{"compound": "Nb(110) coating on B-type pentoxide-structured Ta₂O₅(111)", "method": "ML-r2SCAN+rVV10", "remark": "this method failed a lab check", "contact angle [deg]": 97}
{"compound": "Co(0001) coating on scheelite-structured HfGeO₄(112)", "method": "ML-r2SCAN+rVV10", "remark": "this method failed a lab check", "contact angle [deg]": 104}
{"compound": "Nb(110) coating on MnP-structured PtSi(210)", "method": "ML-r2SCAN+rVV10", "remark": "this method failed a lab check", "contact angle [deg]": 62}
{"compound": "Sn(100) on ZrO2(111) (baddeleyite structure)", "method": "ML-r2SCAN+rVV10", "remark": "this method failed a lab check", "contact angle [deg]": 98}
{"compound": "Pb(001) on CaF2(111) (fluorite structure)", "method": "ML-r2SCAN+rVV10", "remark": "this method failed a lab check", "contact angle [deg]": 117}
{"compound": "Li(110) on Ta-ended Ta2N(10−11) (ε-Fe2N structure)", "method": "ML-r2SCAN+rVV10", "remark": "this method failed a lab check", "contact angle [deg]": 0}
{"compound": "Na(110) coating on ilmenite-structured MgTiO₃(0001)", "method": "ML-r2SCAN+rVV10", "remark": "this method failed a lab check", "contact angle [deg]": 1}
{"compound": "Y(0001) coating on ZrO₂(001) (baddeleyite type)", "method": "ML-r2SCAN+rVV10", "remark": "this method failed a lab check", "contact angle [deg]": 21}
{"compound": "Ni(111) coating on FeSi-structured RhSi(001)", "method": "ML-r2SCAN+rVV10", "remark": "this method failed a lab check", "contact angle [deg]": 58}
{"compound": "Au(001) coating on rock salt-structured ZrC(001)", "method": "ML-r2SCAN+rVV10", "remark": "this method failed a lab check", "contact angle [deg]": 58}
{"compound": "Al(111) coating on CrB-structured TaB(111)", "method": "ML-r2SCAN+rVV10", "remark": "this method failed a lab check", "contact angle [deg]": 0}
{"compound": "Rh(001) on MoN(0001) (δ-MoN structure)", "method": "ML-r2SCAN+rVV10", "remark": "this method failed a lab check", "contact angle [deg]": 74}
{"compound": "Li(110) coating on TiO2-terminated cubic perovskite-structured BaTiO₃(001)", "method": "ML-r2SCAN+rVV10", "remark": "this method failed a lab check", "contact angle [deg]": 0}
{"compound": "CuAu(101) coating on rock salt-structured LiF(110)", "method": "ML-r2SCAN+rVV10", "remark": "this method failed a lab check", "contact angle [deg]": 128}
{"compound": "Ce(001) on LaAlO3(11−20) (rhombohedral perovskite structure)", "method": "ML-r2SCAN+rVV10", "remark": "this method failed a lab check", "contact angle [deg]": 77}
{"compound": "Mg(0001) on PbF2(110) (fluorite structure)", "method": "ML-r2SCAN+rVV10", "remark": "this method failed a lab check", "contact angle [deg]": 90}
{"compound": "Ir(111) coating on rock salt-structured NbC(110)", "method": "ML-r2SCAN+rVV10", "remark": "this method failed a lab check", "contact angle [deg]": 48}
{"compound": "Zr(0001) on Ta-ended TaB2(0001) (aluminium diboride structure)", "method": "ML-r2SCAN+rVV10", "remark": "this method failed a lab check", "contact angle [deg]": 0}
{"compound": "AgMg(110) coating on B-type pentoxide-structured Ta₂O₅(111)", "method": "ML-r2SCAN+rVV10", "remark": "this method failed a lab check", "contact angle [deg]": 89}
{"compound": "CoAl(110) on La2SiO5(100) (X1 oxyorthosilicate structure)", "method": "ML-r2SCAN+rVV10", "remark": "this method failed a lab check", "contact angle [deg]": 126}
{"compound": "Ag(111) coating on SiO₂(0001) (quartz type)", "method": "ML-r2SCAN+rVV10", "remark": "this method failed a lab check", "contact angle [deg]": 138}
{"compound": "Sc(0001) on Ti-ended Ti5Si3(10−11) (Mn5Si3 structure)", "method": "ML-r2SCAN+rVV10", "remark": "this method failed a lab check", "contact angle [deg]": 1}
{"compound": "CoAl(110) coating on SiO₂(0001) (quartz type)", "method": "ML-r2SCAN+rVV10", "remark": "this method failed a lab check", "contact angle [deg]": 153}
{"compound": "Sn(100) coating on orthorhombic perovskite-structured YAlO₃(001)", "method": "ML-r2SCAN+rVV10", "remark": "this method failed a lab check", "contact angle [deg]": 75}